Values estimated by a neural network for materials that may not exist (not first-principles results):

formula, theory, remark, energy of formation from the elements [eV atom⁻¹]
amorphous S62B20Zn18 oxide, ML-r2SCAN+rVV10, a learned potential made the glass, -1.92
Si59B41 glass (density 2.279 g/cm³), ML-r2SCAN+rVV10, a learned potential made the glass, 0.31
B0.72Sr0.28O1.06N0.2 glass, ML-r2SCAN+rVV10, a learned potential made the glass, -2.51
amorphous Fe58Ta26Al16 oxide, ML-r2SCAN+rVV10, a learned potential made the glass, -2.59